Source of all values: a machine-learned model estimating the named method's output, not calculations or measurements. Some random noise has been added.

ML-HSE06 hybrid DFT interstitial detachment energy (cost of moving the added interstitial far from the cluster, all species neutral) for diamond-cubic germanium containing an interstitial molybdenum atom attached to the vacancy-centred B3V cluster: 4.90 eV.
Using ML-r2SCAN+rVV10, we find that the separation energy per unit area (after relaxation, impurity kept on the side that minimizes the energy) for Al(111) deposited over a sheet density of 9.3e14 oxygen atoms per cm² on TaB(101) (CrB type) (remark: this method has passed no lab check, and failed one on pairs that react) is 1.5 J/m^2.
For a layer of CuAu(101) on a substrate of Zr-terminated ZrB2(0001) (aluminium diboride type) with chlorine at an areal density of 9.0 nm^-2 sandwiched between them (remark: this method has passed no lab check, and failed one on pairs that react), the ML-r2SCAN+rVV10 relaxed work of separation is 0.38 J/m^2.
ML-r2SCAN meta-GGA predicts the solute segregation energy (energy with the dopant at its preferred interface site less that with it in the semiconductor) for the PtGe (MnP type)/Si(111) interface with a single hydrogen interstitial (remark: an idealized interface) to be about -0.45 eV.
The entry for a single zinc interstitial held at a complex of one vacancy and two P on adjoining lattice sites in diamond-cubic Ge (Fd-3m) records the ML-HSE06 hybrid DFT capture energy (drop in energy on adding one neutral interstitial to the neutral cluster) as 4.92 eV.
Here the dopant segregation energy for the ScAs/Si(001) interface with bismuth at a site normally held by Si (remark: an idealized interface) is given by ML-r2SCAN meta-GGA as -1.08 eV.
ML-HSE06 hybrid DFT | a strontium atom occupying a germanium lattice site neighboring interstitial tungsten in zinc-blende SiGe (F-43m, cubic, an ordered alloy) | binding energy (positive if they attract) (between neutral defects) | about 2.16 eV
For Rh(001) on SnO2(110) (rutile type) with 0.62 ML of nitrogen where the two meet (remark: not checked against measurements), ML-r2SCAN meta-GGA gives the relaxed separation energy per unit area as 0.42 J/m^2.
When interstitial Li next to interstitial S in cubic BAs (F-43m) is treated with ML-HSE06 hybrid DFT, the binding energy Eb (neutral defects, positive means attraction) is 1.2 eV.
With ML-r2SCAN+rVV10, the relaxed adhesion energy (work per area to split the interface, minimized over which surface keeps the impurity) for the interface between In(101) and N-terminated Ta2N(-12-11) (ε-Fe2N type) containing boron at an areal density of 5.9 nm^-2 (remark: this method has passed no lab check, and failed one on pairs that react) is 1.5 J/m^2.
The ML-HSE06 hybrid DFT number for the defect binding energy (pair and separate parts all uncharged, positive means bound) of a defect pair in WSe2 monolayer with a single lanthanum atom replacing W next to the H_Se substitutional defect is 1.6 eV.
The ML-HSE06 hybrid DFT data give the binding energy of the added interstitial for a single zirconium interstitial bound to the dopant-decorated vacancy ZnV in diamond cubic Si (remark: all defects neutral) as 3.0 eV.
What does ML-HSE06 hybrid DFT give for the cumulative binding energy of the BSe3V cluster in Si (remark: all defects neutral)? about 8.9 eV.
With exchange and correlation described by ML-r2SCAN meta-GGA, the segregation energy (energy change on moving the dopant from inside the semiconductor to its most stable interface site) for the Yb3Si5/SiGe(001) heterointerface hosting interstitial platinum (remark: an idealized interface) is -4.4 eV.
